- Hf2TaNa [P4/mmm]: ML-r²SCAN solar absorptance at zero transmittance 43.3 %
- tetragonal C4 Er2 Fe3 Si8 Y4 [P4mm]: ML-r²SCAN (remark: 4f levels left out) estimated band gap with SOC 0.00 eV
- Sr2GeS8O28 [P21/c]: ML-r²SCAN + SOC conduction-band spin-splitting constant α 0.0000 eV Å
- tetragonal Be1 Ca2 N2 [I4/mmm]: ML-r²SCAN effective longitudinal optical phonon frequency 60.2 meV